Neural-network predictions for possibly hypothetical materials.

Calculations on hexagonal SnGaScSrO$_{6}$ (P6$_{3}$mc) with ML-r2SCAN meta-GGA yield an E$_{form}$ of -2.68 eV atom⁻¹.
Calculations on Si diffusion via vacancies in orthorhombic AuBaSi$_{3}$ (Cmcm) (path: the easiest) with ML-r2SCAN on a learned potential's paths yield a migration barrier of 0.85 eV.
Calculations on a Si$_{0.09375}$Ge$_{0.8125}$Sn$_{0.09375}$/Al$_{x}$Ga$_{1-x}$As (x = 0.6875) heterostructure on a (001) Si$_{0.75}$Ge$_{0.25}$ substrate with ML-HSE06 with spin–orbit coupling (remark: this method failed a lab check) yield a barrier height for electrons going from the first layer to the second layer of 0.04 eV.
Calculations on cubic Ga$_{2}$HgO$_{4}$ (Fd$\bar{3}$m) with ML-HSEsol yield a predicted E$_{gap}$ of 2.15 eV.
Calculations on Cu(001) on YVO4(110) (zircon structure) with ML-r2SCAN+rVV10 with HSE06 band edges yield an E$_{c}$ − E$_{F}$ at the interface of 0.32 eV.
With ML-r2SCAN+rVV10 with HSE06 band edges, we obtain for TiO(20$\bar{1}$) deposited on Ge$_{2}$Sb$_{2}$Te$_{5}$(0001) (remark: this method failed a lab check) an E$_{c}$ − E$_{F}$ at the interface of -0.11 eV.
With ML-r2SCAN meta-GGA, we obtain for tetragonal Sn$_{2}$Ag$_{2}$Ta (I4/mmm) (remark: without LO-TO splitting) a highest-frequency Γ mode without LO–TO splitting of 203 cm⁻¹.
Calculations on the Pd(110)–1L MoTe$_{2}$ interface with ML-r2SCAN+rVV10 yield an unrelaxed separation energy per unit area of 1.70 J/m2.